Surrogate-model predictions

θ-Al2O3, Mg_Al-Mg_Al pair
functional: ML-estimated HSE06
equilibrium binding energy at the conduction band's bottom: -0.52 eV

zinc-blende GaAs, Be interstitial with one Se atom in place of a host As atom as its nearest neighbour
functional: estimated HSE06
binding energy (positive if they attract) (Se_As(+1) + Be_i(0) → Se_As–Be_i(+1)): 0.3 eV

rhombohedral LaAlO3, Ti on the Al site next to a K_i interstitial
functional: ML-estimated HSE06
binding energy (positive if they attract) (Ti_Al(+1) + K_i(+1) → Ti_Al–K_i(+2)): -0.04 eV

zinc-blende CdTe, first-neighbour pair formed by Ta occupying one Cd site and a single Cu interstitial
functional: ML-predicted HSE06
binding energy when E_F lies at mid-gap: -0.2 eV

Cu2O (space group Pn-3m), Ge on interstitial sites [+2], cuprite
functional: ML-predicted r2SCAN
activation energy for migration: 0.61 eV

GeO2, +6 state of W atom at an interstitial site, α-quartz
functional: ML-predicted r2SCAN
migration barrier: 1.68 eV

TiN (space group Fm-3m), Al_N–V_N pair, rock-salt
functional: surrogate r2SCAN
migration barrier: 4.08 eV

rutile TiO2, Zn substituting for Ti in the first coordination shell of the Ag_Ti substitutional defect
functional: ML-HSE06
remark: shallow levels aren't counted
0/-1 level relative to the VBM: 0.57 eV

monoclinic HfO2, complex of a vacancy on the oxygen site and interstitial copper
functional: estimated HSE06
remark: shallow levels aren't counted
-2/-3 level relative to the VBM: 5.59 eV

wurtzite GaN, Be on the Ga sublattice directly beside Cl at an interstitial site
functional: ML-estimated HSE06
remark: shallow levels aren't counted
ε(0/-1) above the valence band maximum: 3.03 eV

ZnO (space group P63mc), N_int in the -1 charge state, wurtzite
functional: estimated r2SCAN
hopping barrier for long-range diffusion: 1.54 eV

wurtzite AlN (space group P63mc), As_Al-Sn_Al complex
functional: ML-predicted HSE06
remark: shallow levels aren't counted
transition level for -2/-3 relative to the VBM: 5.29 eV

C (space group Fd-3m), complex of molybdenum on the carbon site and an extra, interstitial sodium atom
functional: surrogate HSE06
E_B (neutral): 2.73 eV

bixbyite Y2O3, extra O atom between lattice sites paired with Nb at a site normally held by Y at nearest-neighbour distance
functional: estimated HSE06
binding energy for Nb_Y(+2) + O_i(0) → Nb_Y–O_i(+2): 0.29 eV

diamond cubic Si, interstitial Be atom paired with an extra Cu atom between lattice sites at nearest-neighbour distance
functional: estimated HSE06
equilibrium binding energy at the conduction band's bottom: 0.65 eV

α-quartz SiO2, Ge replacing a Si atom paired with Li in place of one Si atom
functional: ML-estimated HSE06
binding energy for all-neutral constituents: 0.57 eV

zinc-blende SiGe, nearest-neighbor pair of an extra, interstitial F atom and an extra, interstitial Cu atom, an ordered alloy
functional: estimated HSE06
remark: shallow levels aren't counted
+2/0 thermodynamic level (from VBM): 0.04 eV

rock-salt TiC, substitutional Cr on the C sublattice diffusing with a C vacancy
functional: ML-predicted r2SCAN
migration energy: 4.57 eV

β-Si3N4, C_Si substitutional defect and the Mg_Si substitutional defect side by side
functional: ML-predicted HSE06
remark: shallow levels aren't counted
-2/-4 ionization level above the VBM: 5.07 eV

SiC (space group P63mc), La hopping via vacancies, 4H, on C's site, paired with a vacancy of C, charge +3
functional: ML-predicted r2SCAN
long-range migration barrier: 5.11 eV

In2O3 (space group Ia-3), C migration by the interstitial mechanism, bixbyite, charge -2
functional: ML-r2SCAN
migration energy: 2.04 eV

hafnon, HfSiO4, Ti-on-Hf substitution immediately neighbouring Mn substituting for Si
functional: ML-HSE06
remark: shallow levels aren't counted
thermodynamic charge transition level (+2/+1) from the valence band: 0.63 eV

Hf0.5Zr0.5O2 in hafnia's polar orthorhombic form, with Hf and Zr in alternate (001) planes, Hf_i interstitial beside N substituting for O
functional: ML-estimated HSE06
remark: shallow levels aren't counted
transition level above valence band (+3/+1): 4.02 eV

zinc-blende GaSb, nearest-neighbour configuration of the Cl_Sb substitutional defect and I substituting for Sb
functional: ML-HSE06
binding energy (positive if they attract) (between neutral defects): 0.67 eV